Within ML-DFT (r2SCAN), a (123)-oriented surface of YRh2In5 (Immm) is found to have a surface energy γ of 0.91 J/m2.
A (10-1)-oriented surface of Tl2As2O(PO4)2 (P21/c) was studied in ML-DFT-PBEsol, where its surface energy γ equals 0.15 J/m2.
Within ML-DFT (r2SCAN), a (100)-oriented surface of YThLuAsN5 (Fmmm) is found to have a surface energy γ of 1.40 J/m2.
The (101) surface of TiNi9Al2 (P4/mmm) was studied in ML-DFT (r2SCAN), where its surface energy γ equals 2.58 J/m2.
Within ML-DFT (r2SCAN), a (10-1)-oriented surface of HfTi2TaN4 (P2/m) is found to have a surface energy γ of 1.50 J/m2.
A (10-10)-oriented surface of CaZrSe3 (P63/mmc) was studied in ML-r2SCAN+rVV10, where its surface energy γ equals 0.33 J/m2.
Within ML-DFT (r2SCAN), a (10-11)-oriented surface of Sc2GeBi (R-3m) is found to have a surface energy γ of 0.87 J/m2.
Within ML-DFT (r2SCAN), a (001)-oriented surface of Sc3ReC4 (Immm) is found to have a surface energy γ of 1.96 J/m2.
Within ML-r2SCAN+rVV10, a (20-1)-oriented surface of Ag2HgSiSe3S (Cm) is found to have a surface energy γ of 0.40 J/m2.
A (100)-oriented surface of Ag16PbMg8Sn7Se32 (P-4) was studied in ML-DFT (r2SCAN), where its surface energy γ equals 0.43 J/m2.
A (111)-oriented surface of Ho2O3 (Pbcn) was studied in ML-DFT (r2SCAN), where its surface energy γ equals 1.36 J/m2.
A (110)-oriented surface of CuCd2AlSe4 (I-42m) was studied in ML-r2SCAN+rVV10, where its surface energy γ equals 0.55 J/m2.
Within ML-DFT (r2SCAN), the (107) surface of Mg5SeTe4 (I4/mmm) is found to have a surface energy γ of 0.29 J/m2.
A (001)-oriented surface of TaRh5Al4 (P4/mmm) was studied in ML-DFT (r2SCAN), where its surface energy γ equals 2.55 J/m2.
Within ML-DFT (r2SCAN), a (130)-oriented surface of YRhNi (Cmcm) is found to have a surface energy γ of 1.66 J/m2.
A (201)-oriented surface of Zr17Si18 (C2/m) was studied in ML-DFT (r2SCAN), where its surface energy γ equals 1.75 J/m2.